amorphous SiLiOx (Si:Li = 65:35) | ML-r²SCAN+rVV10 (remark: a learned potential made the glass) | density 2.32 g/cm³
Zr2Sc10Co3N12 (Cmmm) | ML-DFT-r2SCAN | bulk modulus 209 GPa
Mn (Fm-3m), dilute Pt solute | ML-DFT-r2SCAN | heat of solution from its element -1.28 eV
InxGa1−xP (x = 0.875)/Al0.5625Ga0.4375As0.5625P0.4375 interface (substrate: GaAs(001)) | ML-HSE06+SOC (remark: this method failed a lab check) | hole barrier from the first layer into the second 0.11 eV
Al–Zr–Fe glass (70 at.% Al, 23 at.% Zr and 7 at.% Fe) | ML-DFT-r2SCAN (remark: a learned potential made the glass) | formation energy -0.18 eV/atom
amorphous Pd51Si39Ta6La4 oxide | ML-DFT-r2SCAN (remark: a learned potential made the glass) | formation energy -2.22 eV/atom
amorphous Te78Bi13S9 oxide | ML-r²SCAN+rVV10 (remark: a learned potential made the glass) | density 5.80 g/cm³
MoIn4Ca (11-20) surface (#146) | ML-DFT-r2SCAN | work function 3.92 eV